According to an ML model of the study of adsorption in HSE06 (starting from r2SCAN's structures), the SrCu₃Ga (110) surface in Imma, No. 74 has an adsorption energy of H by HSE06 of -0.6 eV.

According to ML-r2SCAN+U+rVV10, the (100) surface of Er2Mo3O12 in C2/c has a surface energy of 0.7 J/m2.

At the ML-r2SCAN+rVV10 level, Pm-3m CsBr(110) on F-43m GaP(110) (remark: this method failed a lab check) shows a work of separation of 0.3 J/m².

At the ML-r2SCAN+rVV10 with HSE06 band edges level, ML WSSe (Se side down) in contact with Nb₂CS₂ (remark: this method failed a lab check) shows an electron barrier of 2.0 eV.

According to ML-HSE06, CsRbCeF₆ in P-31c, No. 163 has a predicted band gap of 5.6 eV.

At the ML-RPBE level, the (110) surface of La4SnTe3 in I4/mmm shows an adsorption energy of H by RPBE of 0.0 eV.

According to ML-r2SCAN+rVV10 with HSE06 band edges, a DyH₂(111)/BiNbO₄(010) stack (remark: this method failed a lab check; 4f levels left out) has an electron barrier of 0.7 eV.

According to ML-r2SCAN+rVV10, TiTc(110)/Cu(110), coincidence cell 3 (remark: this method failed a lab check) has a work of separation of 3.8 J/m².

At the ML-r2SCAN+rVV10 level, the Ti(0001)/BaO-terminated cubic perovskite-type BaZrO₃(001) interface (remark: this method failed a lab check) shows a work of separation of 1.4 J/m².

According to ML-r2SCAN, Mg2AuO2(BO3) in Pbam has a bulk modulus of 136 GPa.

At the ML-r2SCAN level, LuZr₃AsSe₂ in Amm2, No. 38 shows a shear modulus of 62 GPa.

According to ML-r2SCAN+rVV10, the (001) surface of Gd3Sc3InBiSe6S6 in P-1 has a surface energy of 0.5 J/m2.

At the ML-r2SCAN+rVV10 level, an isolated Pd solute atom in Sb in R-3m, No. 166 shows a heat of solution from its element of 0.1 eV.

According to ML-r2SCAN+rVV10, Li2Ti(OH)6 in P212121 has an energy of formation of -1.8 eV/atom.

At the ML-r2SCAN level, Co3Ir on amorphous ZrO2 (remark: a learned potential made the glass) shows a unrelaxed work of separation of 2.1 J/m².

According to ML-HSE06, Li on Hg's site in HgZnSe2 in Pna21 (remark: further charges may be stable) has a transition level above valence band (0/-1) of 0.0 eV.

According to ML-r2SCAN, CaPdScO₄ in C2/c, No. 15 has a mean electron mass of 1.5 m_e.

According to ML-r2SCAN, the BaPd₃P₂ (30-1) surface in C2/m, No. 12 has a surface energy of 0.7 J/m2.

At the ML-r2SCAN level, CsGaBP₂O₈(OH) in P2₁/c, No. 14 shows a predicted band gap of 5.8 eV.

At the ML-r2SCAN level, Li₈Cu₈Al₁₅MoS₃₂ in P-4, No. 81 shows a bulk modulus of 66 GPa.

At the ML-r2SCAN with HSE06 band edges level, interstitial F in Rb3GdF6 in C2/m (in the growth that favours it most) (remark: further charges may be stable) shows a formation energy with Fermi level in mid gap of -0.9 eV.

At the ML-r2SCAN level, Ba₄TcO₆ in R3m, No. 160 (remark: without LO-TO splitting) shows a top optical phonon of 599 cm-1.

At the ML-r2SCAN level, Hg₈ZrTi₇O₂₄ in R3, No. 146 shows a hole mass of 2.9 m_e.

According to ML-r2SCAN with HSE06 band edges, HfNi2Ga on c-BN(001) (remark: this method failed a lab check) has an electron barrier of 3.0 eV.

At the ML-r2SCAN+rVV10 with HSE06 band edges level, CsS(011)/SiGe(110) shows a valence offset (film less substrate) of -0.7 eV.

At the ML model of an optimally tuned hybrid with spin-orbit coupling level, Cd₂SSe in P-4m2, No. 115 shows a predicted band gap of 2.1 eV.

At the ML-r2SCAN level, Pd₅Au₆Sb in P4/mmm, No. 123 shows a bulk modulus of 159 GPa.

At the ML-HSE06 level, Hf₂B₄Ru₅Pt₃Rh₆ in Pbam, No. 55 shows a predicted band gap of 0.0 eV.

According to ML-r2SCAN, a solid solution of barium in aluminum at a temperature of 650 K has a free energy of segregation to grain boundaries of -2.2 eV.

According to ML-r2SCAN+rVV10 with HSE06 band edges, an Al(111)/TlBiTe₂(0001) stack (remark: this method failed a lab check) has an electron barrier of -0.3 eV.

At the ML-r2SCAN+rVV10 level, a-Ge-Ta-O (cation ratio Ge:Ta = 58:42) (remark: a learned potential made the glass) shows a Young's modulus of 68 GPa.

According to ML-r2SCAN with HSE06's shift, a-(Nb₀.₆₆Ta₀.₃₄)₂O₅ (remark: a learned potential made the glass; this method failed a lab check) has a predicted Tauc gap of 4.2 eV.